ML estimates for possibly hypothetical materials (not calculations)

compound, space group, functional, result
bismuth chromium oxide (BiCr5O10), "P1, #1", ML-r2SCAN+U, m_h* (DOS) 4.9 m0
lithium tungsten sulfide (Li2WS4), "I-42m, #121", ML-r2SCAN+rVV10 and r2SCAN, maximum shear piezoelectric coefficient d 9.0 pC/N